Approximate values from a learned model for possibly hypothetical materials (not first-principles results):

We ran ML-r2SCAN+rVV10 on amorphous Nb76Fe17Zr7 oxide (remark: a learned potential made the glass) and found that its density is 4.45 g/cm³.

We ran ML-r2SCAN+rVV10 on amorphous In–Al–Ga–Sn–O (21.1 at.% In, 7.8 at.% Al, 5.5 at.% Ga, 4.7 at.% Sn and 60.9 at.% O) (remark: a learned potential made the glass) and found that its density is 6.02 g/cm³.

We ran ML-r2SCAN+rVV10 on amorphous SnSiS (atomic ratio Sn:Si:S = 47:17:36) (remark: a learned potential made the glass) and found that its density is 4.19 g/cm³.

When amorphous Ti–Bi–O (23.3 at.% Ti, 12 at.% Bi and 64.7 at.% O) is calculated with ML-r2SCAN+rVV10 (remark: a learned potential made the glass), the density is 5.94 g/cm³.

We ran ML-r2SCAN+rVV10 on amorphous AsSeS (atomic ratio As:Se:S = 29:20:51) (remark: a learned potential made the glass) and found that its density is 3.26 g/cm³.

When amorphous Ge18W20Se56S6 is calculated with ML-r2SCAN+rVV10 (remark: a learned potential made the glass), the density is 5.68 g/cm³.

When amorphous ZrNa (atomic ratio Zr:Na = 78:22) is calculated with ML-r2SCAN (remark: a learned potential made the glass), the density is 5.19 g/cm³.

When amorphous CoZnP (atomic ratio Co:Zn:P = 81:9:10) is calculated with ML-r2SCAN (remark: a learned potential made the glass), the density is 8.41 g/cm³.

When amorphous MoP (atomic ratio Mo:P = 57:43) is calculated with ML-r2SCAN (remark: a learned potential made the glass), the density is 7.57 g/cm³.

We ran ML-r2SCAN+rVV10 on amorphous Pb–Hf–Zr–O (18.6 at.% Pb, 10.7 at.% Hf, 10.3 at.% Zr and 60.5 at.% O) (remark: a learned potential made the glass) and found that its density is 7.82 g/cm³.

When amorphous Sn–P–In–O (25.6 at.% Sn, 4 at.% P, 3.7 at.% In and 66.7 at.% O) is calculated with ML-r2SCAN+rVV10 (remark: a learned potential made the glass), the density is 6.08 g/cm³.

We ran ML-r2SCAN+rVV10 on amorphous Ge–W–O (29.9 at.% Ge, 2.6 at.% W and 67.5 at.% O) (remark: a learned potential made the glass) and found that its density is 3.82 g/cm³.

When amorphous Nb–Y–O (21.4 at.% Nb, 10.1 at.% Y and 68.6 at.% O) is calculated with ML-r2SCAN+rVV10 (remark: a learned potential made the glass), the density is 4.83 g/cm³.

We ran ML-r2SCAN+rVV10 on amorphous Al–Si–Mg–K–O (24.1 at.% Al, 7.1 at.% Si, 6.2 at.% Mg, 4.1 at.% K and 58.5 at.% O) (remark: a learned potential made the glass) and found that its density is 2.76 g/cm³.

When amorphous LaInSbSe (atomic ratio La:In:Sb:Se = 45:19:6:30) is calculated with ML-r2SCAN+rVV10 (remark: a learned potential made the glass), the density is 6.20 g/cm³.

When amorphous AsSbSe (atomic ratio As:Sb:Se = 34:37:29) is calculated with ML-r2SCAN+rVV10 (remark: a learned potential made the glass), the density is 5.38 g/cm³.

When amorphous Si57Ca29Y14 oxynitride with 47% N is calculated with ML-r2SCAN+rVV10 (remark: a learned potential made the glass), the density is 3.26 g/cm³.

We ran ML-r2SCAN+rVV10 on amorphous Si–Na–Ca–O (28.7 at.% Si, 6.3 at.% Na, 2.2 at.% Ca and 62.8 at.% O) (remark: a learned potential made the glass) and found that its density is 2.34 g/cm³.

We ran ML-r2SCAN on glassy Fe-B-Zr-Co (25 at.% B, 20 at.% Zr and 17 at.% Co, balance Fe) (remark: a learned potential made the glass) and found that its density is 7.16 g/cm³.

When amorphous NbInSbTe (atomic ratio Nb:In:Sb:Te = 30:21:11:38) is calculated with ML-r2SCAN+rVV10 (remark: a learned potential made the glass), the density is 6.47 g/cm³.

When amorphous TiSbTe (atomic ratio Ti:Sb:Te = 21:38:41) is calculated with ML-r2SCAN+rVV10 (remark: a learned potential made the glass), the density is 5.68 g/cm³.

When amorphous NiZrMo (atomic ratio Ni:Zr:Mo = 57:34:9) is calculated with ML-r2SCAN (remark: a learned potential made the glass), the density is 8.14 g/cm³.

When amorphous Hf–Zr–Ti–O (26 at.% Hf, 5.3 at.% Zr, 2 at.% Ti and 66.7 at.% O) is calculated with ML-r2SCAN+rVV10 (remark: a learned potential made the glass), the density is 8.58 g/cm³.

We ran ML-r2SCAN+rVV10 on amorphous W–Zn–O (22.1 at.% W, 5.9 at.% Zn and 72.1 at.% O) (remark: a learned potential made the glass) and found that its density is 5.54 g/cm³.

We ran ML-r2SCAN+rVV10 on amorphous Hf–Ti–Bi–O (23.75 at.% Hf, 9.03 at.% Ti, 0.67 at.% Bi and 66.56 at.% O) (remark: a learned potential made the glass) and found that its density is 8.12 g/cm³.

When amorphous CoTaHfP (atomic ratio Co:Ta:Hf:P = 78:10:6:6) is calculated with ML-r2SCAN (remark: a learned potential made the glass), the density is 10.55 g/cm³.

We ran ML-r2SCAN+rVV10 on amorphous Y–Hf–Ti–La–O (10.2 at.% Y, 10.2 at.% Hf, 8.3 at.% Ti, 7.6 at.% La and 63.7 at.% O) (remark: a learned potential made the glass) and found that its density is 6.40 g/cm³.

When amorphous NbGeSbS (atomic ratio Nb:Ge:Sb:S = 27:33:21:19) is calculated with ML-r2SCAN+rVV10 (remark: a learned potential made the glass), the density is 5.88 g/cm³.

When glassy Fe-Cr-Ta (9 at.% Cr and 8 at.% Ta, balance Fe) is calculated with ML-r2SCAN (remark: a learned potential made the glass), the density is 8.65 g/cm³.

When amorphous Sn–Hf–O (17.3 at.% Sn, 16 at.% Hf and 66.7 at.% O) is calculated with ML-r2SCAN+rVV10 (remark: a learned potential made the glass), the density is 7.92 g/cm³.

When amorphous Si40B40W20 oxide is calculated with ML-r2SCAN+rVV10 (remark: a learned potential made the glass), the density is 3.08 g/cm³.

When amorphous Si–La–Zr–O (18.8 at.% Si, 13.1 at.% La, 3.6 at.% Zr and 64.5 at.% O) is calculated with ML-r2SCAN+rVV10 (remark: a learned potential made the glass), the density is 4.36 g/cm³.